Surrogate-model predictions

compound  functional  remark  W_sep [J/m2]
orthorhombic PdSi(101)/orthorhombic LaRh(001) stack  estimated r2SCAN+rVV10  -  2.55
bcc Nb(110)/hexagonal Li3P(10-10) stack  estimated r2SCAN+rVV10  this method failed a lab check: work of separation  1.34